Predictions of a model fitted to DFT for possibly hypothetical materials

Al4Hf (space group #87); ML-r²SCAN; reflectance at 450 nm 63.1 %
VAlPd6La2 (space group #12); ML-r²SCAN; reflectance at 450 nm 51.9 %